Properties predicted by machine learning for real and hypothetical materials

* BiTa3O9 (P21/m), (110) surface: ML-r²SCAN ionization potential (IP) 6.8 eV